Estimates, from a fitted model

For each compound: ML-estimated highest phonon frequency [meV]; ML-estimated room-temperature thermal conductivity [W m⁻¹ K⁻¹]; ML-estimated enthalpy of formation from the elements [eV/at.]; ML-estimated Debye temperature [K]; ML-estimated melting point [K]
In$_{0.29}$Ga$_{0.71}$P 46.0, 17.7, -0.48, 391, 1421
Tl$_{3}$ZnCl$_{5}$ 29.8, 0.438, -1.19, 133, 598
BaSi$_{8}$ 58.5, 11.4, -0.18, 466, 1336
Cu$_{9}$Na$_{2}$P$_{6}$ 44.8, 14.3, -0.24, 289, 1095
CaIr$_{0.7}$Rh$_{0.3}$O$_{3}$ 84.6, 3.22, -1.96, 398, 1651
PtS$_{2}$Cl 53.3, 8.8, -0.38, 191, 766
CuAg(SSb4)2 29.9, 0.93, -0.10, 195, 765
Mn$_{2}$BaO$_{5}$ 89.0, 2.86, -2.35, 412, 1733
SnBaN 70.6, 8.2, -0.65, 204, 1245
Ag$_{2}$NiCr$_{2}$Ta$_{2}$S$_{10}$ 53.0, 1.09, -0.82, 273, 1333
Ni$_{8}$K 37.9, 33.3, 0.01, 366, 1513
F7HfKZn (P21/m) 78.4, 1.60, -3.47, 305, 1059
CsCdAs 21.2, 1.45, -0.50, 169, 1077
Na$_{3}$SbTe$_{4}$ 24.8, 0.68, -0.63, 133, 781
triclinic Cu$_{2}$P$_{6}$O$_{15}$ (P$\bar{1}$, #2) 163, 3.64, -2.10, 409, 923
Ge$_{0.9}$Pd$_{0.1}$ 29.0, 16.5, -0.08, 301, 696
GeTeS$_{4}$ 53.0, 1.48, -0.20, 212, 720
Ho$_{2}$Ba$_{3}$B$_{6}$O$_{15}$ 176, 2.08, -3.18, 363, 1616
Au$_{2}$MoO$_{6}$ 109, 5.4, -0.83, 234, 905
In$_{0.15}$Sn$_{0.85}$Sb$_{2}$Te$_{4}$ 20.1, 0.67, -0.22, 166, 820
YTeP 44.1, 2.14, -1.31, 288, 1652
VLiBaO$_{4}$ 113, 2.32, -2.85, 352, 1501
Sn$_{6}$Fe$_{4}$Rb$_{4}$TeO$_{22}$ 100, 2.66, -1.85, 387, 1487
Sr$_{2}$Ca$_{0.9}$Pd$_{0.1}$TeO$_{6}$ 93.0, 2.67, -2.62, 451, 2242